Estimates, from a fitted model

Table. ML-estimated effective mass [m₀].
Li3ScSb2: 0.483
Na2AgP: 0.305
triclinic AlNd3Se3O3 (P-1, no. 2): 0.56
Cd1.45In1.1Ti0.0225Sn0.4275O4: 0.201
cubic Ba3N2 (Ia-3, no. 206): 0.350
Zn2Ge: 0.140
CuGa5O8: 0.457
Zn0.86Cd0.14Se: 0.136
Cd0.9775Ca0.1725Sc1.7Pt0.15O4: 0.90
Co2ZnSe4: 0.83
F: 3.91
Nd2ZnWN4: 0.62